Estimates for ideal, clean interfaces

{"compound": "body-centered tetragonal In(110) on top of tetragonal Sn(100)", "method": "ML-predicted r2SCAN+rVV10", "ideal work of separation [J m-2]": 0.93}